Estimated by a model fitted to DFT

* Cmcm NiB (010)/P3̄m1 Ti₂O (0001) interface: estimated r2SCAN+rVV10 ideal work of separation 4.55 J/m^2
* P4₂/mnm GeO₂ (100)/P2₁2₁2₁ Ag₂SiO₃ (001) interface: estimated r2SCAN+rVV10 ideal work of separation 0.48 J/m^2
* Pm3̄m YPt₃ (111)/I4/mcm Nb₅Si₃ (110) interface: estimated r2SCAN+rVV10 ideal work of separation 3.96 J/m^2
* Cmcm Ta3N5(001) on R-3c CaCO3(10-14): estimated r2SCAN+rVV10 ideal work of separation 1.35 J/m^2
* Fm-3m Ni(100) on Fd-3m Si(100): estimated r2SCAN+rVV10 (remark: this method failed a lab check: work of separation) ideal work of separation 3.8 J/m^2
* F-43m NiMnSb(111) on P63/mmc Sm(0001): estimated r2SCAN+rVV10 ideal work of separation 2.38 J/m^2
* Immm Ti₃B₄ (001)/Cmcm NiB (111) interface: estimated r2SCAN+rVV10 ideal work of separation 4.69 J/m^2
* P4/nmm ZrSiS(001) on Im-3m Mo(100): estimated r2SCAN+rVV10 ideal work of separation 2.53 J/m^2
* InTaO₄ (1̄11) (wolframite type)/CuPd (110) interface: estimated r2SCAN+rVV10 (remark: this method failed a lab check: a work of adhesion's change between two substrates) ideal work of separation 1.25 J/m^2
* Sn-terminated CaSnO₃ (010) (orthorhombic perovskite type)/K (110) interface: estimated r2SCAN+rVV10 (remark: this method failed a lab check: a work of adhesion's change between two substrates) ideal work of separation 1.31 J/m^2
* Fm3̄m LaTe (100)/P6/mmm ZrB₂ (101̄1) interface: estimated r2SCAN+rVV10 ideal work of separation 2.12 J/m^2
* Cmcm HfGe₂ (021)/Ia3̄ La₂O₃ (110) interface: estimated r2SCAN+rVV10 (remark: this method failed a lab check: work of separation) ideal work of separation 1.02 J/m^2
* I4/mcm Hf₂Si (101)/P4/nmm PrOI (001) interface: estimated r2SCAN+rVV10 (remark: this method failed a lab check: work of separation) ideal work of separation 0.45 J/m^2
* C2/c SnNb2O6(100) on R-3c LaAlO3(0001): estimated r2SCAN+rVV10 ideal work of separation 0.91 J/m^2
* Pm-3m TbZn(111) on Pm-3m YbPd(110): estimated r2SCAN+rVV10 ideal work of separation 2.17 J/m^2
* Fm-3m NbN(100) on Pm-3m LaPd3(100): estimated r2SCAN+rVV10 ideal work of separation 2.28 J/m^2